LiCuPb2Se4 (room temperature) — ML-estimated band gap: 1.02 eV

Ba2GeSe1.91Te2.09 (room temperature) — ML-estimated band gap: 4.35 eV